Estimates for ideal, clean interfaces

TaGe2(10-10) (P6222) covered by Nb5B6(010) (Cmmm); estimated r2SCAN+rVV10; ideal work of separation 4.02 J/m2
LaB6(111) (Pm-3m) covered by Ta5N6(0001) (P63/mcm); estimated r2SCAN+rVV10; ideal work of separation 2.16 J/m2
R-3m PdCoO2(0001) on I4/mmm SnF4(001); estimated r2SCAN+rVV10 (remark: this method failed a lab check: work of separation); ideal work of separation 1.03 J/m2
HfO2(110) (Pca21) covered by Sc2S3(001) (Fddd); estimated r2SCAN+rVV10; ideal work of separation 1.84 J/m2